Estimates, from a fitted model

Columns: ML-estimated band gap [eV]; ML-estimated thermal conductivity [W/(m K)]; ML-estimated elastic modulus [GPa]
SnI, 1.2 0.77 24.2
F-43m Cd0.12Hg0.88Te, 0.15 0.93 37.3
Zn0.8Ba0.2S, 3.3 1.39 79
In6S6.65Se0.35, 1.2 1.17 53
HfTl2Pb0.94Sr0.06S4, 1.5 0.61 47.9
SrCd0.98Zn0.02S2, 2.8 1.37 70
Pr2Ti0.6Sn0.4O5, 3.6 1.33 171
ZnTe3O10, 3.2 5.0 154